# Properties predicted by machine learning for real and hypothetical materials (not simulated directly)

ML-r2SCAN+rVV10 predicts that Ag(001) on LiTaO3(11−20) (lithium niobate structure) (remark: this method failed a lab check) has a work of separation of 0.73 J/m2.
ML-r2SCAN+rVV10 gives a Pb(111) coating on SiO$_{2}$(0001) (quartz type) (remark: this method failed a lab check) a work of separation of 0.23 J/m2.